Surrogate-model predictions for real and hypothetical materials (not first-principles results)

[ML-r²SCAN] TiGa2ZnO6 in C2, #5: maximum phonon wavenumber = 791 1/cm
[ML-r²SCAN] Bi2PdRuZr2 in I-42d, #122: maximum phonon wavenumber = 232 1/cm
[ML-r2SCAN+rVV10] AgSrSe2 in P4/nmm, #129: maximum phonon wavenumber = 212 1/cm
[ML-r2SCAN+rVV10] TlScBa2S5 in Cmc2_1, #36: maximum phonon wavenumber = 360 1/cm
[ML-r²SCAN] Mo3Ni3C in Fd-3m: maximum phonon wavenumber = 626 1/cm
[ML-r2SCAN+rVV10] CuS2H6I in C2/c, #15: maximum phonon wavenumber = 2931 1/cm
[ML-r2SCAN+rVV10] rubidium hafnium chloride (Rb2HfCl6) in Fmm2, #42: maximum phonon wavenumber = 340 1/cm
[ML-r²SCAN] La4Lu6Ge10O35 in I4/m: maximum phonon wavenumber = 850 1/cm
[ML-r²SCAN] Zr4AlLiO10 in P2/c, #13: maximum phonon wavenumber = 845 1/cm
[ML-r²SCAN] SmEr3S6 in P21/m: maximum phonon wavenumber = 352 1/cm
[ML-r²SCAN] V4Pa2ZrO15F4 in P2/c, #13: maximum phonon wavenumber = 1035 1/cm
[ML-r²SCAN] In2AlY in P3, #143: maximum phonon wavenumber = 259 1/cm